Values estimated by a neural network for materials that may not exist (not first-principles results).

formula, theory, remark, electron barrier [eV]
antimonene monolayer/NbC(100) interface, ML-r²SCAN+rVV10 with HSE06 band edges, this method failed a lab check, 0.43
GaTe monolayer/Ca2N interface, ML-r²SCAN+rVV10 with HSE06 band edges, this method failed a lab check, 0.48
SnSe monolayer/Td-WTe2 interface, ML-r²SCAN+rVV10 with HSE06 band edges, this method failed a lab check, 1.34
GeSe monolayer/Mo(100) interface, ML-r²SCAN+rVV10 with HSE06 band edges, this method failed a lab check, 1.01
BiOCl monolayer/WSi2(110) interface, ML-r²SCAN+rVV10 with HSE06 band edges, this method failed a lab check, -0.42
monolayer SnS2 on ZrSiSe, ML-r²SCAN+rVV10 with HSE06 band edges, this method failed a lab check, 0.28
PtSe2 monolayer/Ru(10-10) interface, ML-r²SCAN+rVV10 with HSE06 band edges, this method failed a lab check, 1.32
antimonene monolayer/Sn(100) interface, ML-r²SCAN+rVV10 with HSE06 band edges, this method failed a lab check, 0.74